{"formula": "IrSn2 deposited on CdS (000-1)", "xc": "ML-DFT-r2SCAN", "specific interface energy γi [J/m2]": 0.8}